Gd4Mg4Co7Ni8Au (space group Imm2) by ML-DFT (r2SCAN) => modulus of rigidity (G) 49 GPa
KTbO2 (space group R-3m) by ML-DFT (r2SCAN) => modulus of rigidity (G) 54 GPa
Ti₃Ir₂ZnB (space group No. 227) by ML-DFT-PBEsol => modulus of rigidity (G) 80 GPa
trigonal Fe$_3$CoSb$_4$ (space group #164) by ML-DFT (r2SCAN) => modulus of rigidity (G) 55 GPa